In place of calculations or measurements, all entries below give a machine-learned model's estimate of what the named method would yield. Some random noise has been added.

With the ML-HSE06 functional, the neutral binding energy (referenced to the two isolated neutral defects, positive if pairing is favoured) for interstitial Na trapped at the Ti monovacancy in anatase TiO2 works out to 4.8 eV.
At the ML-HSE06 level, the binding energy (cost of moving the two defects far apart, all species neutral) for Mo on the Be sublattice and substitutional P on the Be site in adjacent positions in the wurtzite BeO lattice is about 1.5 eV.
For the Hf_W substitutional defect paired with the Pd adatom at nearest-neighbour distance in monolayer WSe2, the ML-HSE06 binding energy (energy released when two neutral defects form a neutral pair) is about 2.5 eV.
ML-HSE06 predicts the binding energy for one Zn atom in place of a host Si atom adjacent to a vacancy left by a missing O atom in zircon, ZrSiO4 (remark: all defects neutral) to be 6.4 eV.
Density functional theory with ML-HSE06 puts the binding energy (energy released when two neutral defects form a neutral pair) for one N atom in place of a host C atom paired with an interstitial Co atom at nearest-neighbour distance in diamond at 4.8 eV.
The short answer is that the ML-HSE06 pair binding energy for the Cr_i defect directly beside an interstitial Ti atom in zircon, ZrSiO4 (remark: all defects neutral) is 1.0 eV.
Checked the ML-HSE06 pair binding energy (neutral charge states, negative if unbound) for a pair of adjacent defects in quartz-type GeO2 comprising Ba on the Ge sublattice and substitutional S on the O site and got about 2.2 eV.
Result for the first-neighbour pair formed by Bi at a site normally held by P and an interstitial Ag atom in zinc-blende GaP, ML-HSE06 level, defect binding energy (pair and separate parts all uncharged, positive means bound): about 0.3 eV.
The value we adopt for the ML-HSE06 pairwise binding energy of rhombohedral LaAlO3 containing one Cl atom in place of a host O atom and the Cu-on-Al substitution as nearest neighbours (remark: all defects neutral) is 4.7 eV.
At the ML-HSE06 level, the neutral-pair binding energy (positive when the pair is more stable than its separate neutral parts) for α-Al2O3 containing interstitial Mo and one W atom in place of a host Al atom as nearest neighbours is 2.8 eV.
With the ML-HSE06 functional, the defect binding energy (pair and separate parts all uncharged, positive means bound) for the H-on-S substitution and a vacancy on the S sublattice on neighbouring sites in monolayer WS2 works out to 0.8 eV.
Property: binding energy (energy released when two neutral defects form a neutral pair); system: the 1NN complex of one S atom in place of a host O atom with an interstitial Co atom in MgO; ML-HSE06 value: about 0.89 eV.
The ML-HSE06 number for the binding energy (drop in energy from two distant neutral defects to one neutral pair) of Ta at an interstitial site with substitutional Zn on the Si site as its nearest neighbour in 3C-SiC is 3.7 eV.
